Machine-learning estimates, not calculations

According to ML-estimated r²SCAN+rVV10, Ti2GaN(0001) on top of PtTe2(0001) has a work of separation W_sep of 2.4 J m-2.
At the ML-estimated r²SCAN+rVV10 level, P63/mmc Ti3AlC2(0001) on P63/mmc Mo2GaC(0001) shows a work of separation W_sep of 5.7 J m-2.
At the ML-estimated r²SCAN+rVV10 level, HfRu(100) on top of Ir(110) shows a work of separation W_sep of 6 J m-2.
According to ML-estimated r²SCAN+rVV10, TaN(10-10) (P-6m2) on top of Zr3Te(100) has a work of separation W_sep of 2.6 J m-2.
According to ML-estimated r²SCAN+rVV10, F-43m InSb(100) on F-43m GaP(110) has a work of separation W_sep of 0.7 J m-2.
At the ML-estimated r²SCAN+rVV10 level, FeAl6(111) on top of Hf3Ge2(110) shows a work of separation W_sep of 3.1 J m-2.
At the ML-estimated r²SCAN+rVV10 level, Pd7Se4(010) on top of Sr2SnS4(100) (remark: this method failed a lab check: work of separation) shows a work of separation W_sep of 1 J m-2.
At the ML-estimated r²SCAN+rVV10 level, HfSi(001) on top of NiGe(101) shows a work of separation W_sep of 3.1 J m-2.